Predictions of a model fitted to DFT for real and hypothetical materials (not calculations)

| Compound | Space group | Theory | Remark | Result |
|---|---|---|---|---|
| Ag$_2$CoO$_4$Si | Pc, monoclinic | ML-r2SCAN+U | without LO-TO splitting | highest-frequency Γ mode without LO–TO splitting 927 cm-1 |
| Al$_3$Si–Al$_2$O$_3$ interface, with 7 O/nm² at the interface | - | ML-r2SCAN | a learned potential made the glass | ideal work of separation with unrelaxed surfaces 3.02 J/m^2 |
| C in the Al matrix (T = 650 K) | - | ML-r2SCAN | - | GB segregation free energy -0.47 eV |
| Au$_{30}$Ba$_2$Ca$_3$Li | I4mm, tetragonal | ML-r2SCAN | - | ΔE$_f$ -0.41 eV per atom |